{"formula": "Zr₈FePd₂Pt₁₆", "sg": "C2/m", "xc": "ML-r2SCAN meta-GGA", "absorptive part of the interband relative permittivity at 0.5 eV": 56}
{"formula": "HoScOTe", "sg": "R3m", "xc": "ML-r2SCAN meta-GGA", "absorptive part of the interband relative permittivity at 0.5 eV": 18.8}
{"formula": "Ir₄PdAl₅", "sg": "P4/mmm", "xc": "ML-r2SCAN meta-GGA", "absorptive part of the interband relative permittivity at 0.5 eV": 36.9}
{"formula": "RuSi₄", "sg": "Pmmn", "xc": "ML-r2SCAN meta-GGA", "absorptive part of the interband relative permittivity at 0.5 eV": 15.9}
{"formula": "SmPtCo₄", "sg": "Imma", "xc": "ML-r2SCAN meta-GGA", "absorptive part of the interband relative permittivity at 0.5 eV": 82}
{"formula": "MnZn", "sg": "Pnma", "xc": "ML-r2SCAN meta-GGA", "absorptive part of the interband relative permittivity at 0.5 eV": 53}
{"formula": "CaGa₂Zn", "sg": "Pnma", "xc": "ML-r2SCAN meta-GGA", "absorptive part of the interband relative permittivity at 0.5 eV": 38.9}
{"formula": "Ba₂NiPaO₆", "sg": "Fm3̄m", "xc": "ML-r²SCAN+U", "absorptive part of the interband relative permittivity at 0.5 eV": 8.7}